Estimates, from a fitted model

For each compound: ML-estimated bulk modulus [GPa]; ML-estimated total thermal conductivity [W m⁻¹ K⁻¹]; ML-estimated Debye temperature θ_D [kelvins]; ML-estimated volume per atom [Å³]
Gd0.784In0.196Bi0.02V0.96P0.04O4 | 119 3.58 385 13.69
Lu₀.₆Y₀.₄VO₄ | 139 7.0 427 13.08
V₁.₀₇Ti₀.₉₃O₃ | 194 6.4 621 10.09
Hg₂Sb₂N₂O | 44.1 1.50 151 20.3
Ti₄Br₆O | 25.6 1.36 187 23.5
Al2Cr2C | 139 7.8 579 11.94
Rb6SiNi2S7 | 20.9 0.81 184 28.6
AlCoHo2O6 | 207 3.23 521 10.45
Fe₂.₉₂₅Ca₀.₀₈₁Co₀.₀₃₄₅Mg₀.₀₃₄₅Al₁.₉Si₃O₁₂ | 178 4.34 710 9.59
Y₆Se | 46.9 1.97 238 30.4
AlBO | 160 22.5 846 9.74
Ti₀.₃₇Ta₀.₆₃ | 147 14.4 200 17.91
SrMg₀.₃Zn₀.₇Bi₂ | 38.0 8.7 160 30.3
Ag₂₅InBa₄Se₃S₁₅ | 50 0.232 177 21.9
hexagonal GaCr₂Si (P6₃/mmc, no. 194) | 131 8.2 483 13.26
Sb₂Se₂.₇S₀.₃ | 29.6 0.81 177 26.8
tetragonal PI (I4₁md, no. 109) | 13.1 2.04 141 32.7
NbS₂F | 29.9 3.42 274 19.28
Hf₂YSi | 98 12.2 280 22.0
LiSe₃ | 21.1 1.33 198 22.9
CuY₂BaS₅ | 65 1.30 299 22.8
CdSe₀.₈₅S₀.₁₅ | 54 3.81 187 27.5
SrCs₂As₁₂ | 17.5 0.72 164 30.7
monoclinic SrZr₂As₂O₁₀ (P2₁/c, no. 14) | 79 2.75 422 14.47
GaNa₄HO₄ | 46.4 2.73 394 13.10
CeB₂Ag₂ | 105 19.1 291 15.69
YbGe2 | 69 14.2 261 20.8
Mg₁.₉₇Co₀.₀₃Si | 56 5.6 572 21.1
Dy₂Sr₀.₉₅Ba₀.₀₅Al₂O₇ | 180 3.39 580 11.33
Ru₃C₅ | 317 47.0 711 9.46
Zr₁₅Cs₃Sb₁₁ | 60 6.2 216 26.4
Ta2Ti | 151 15.5 210 18.02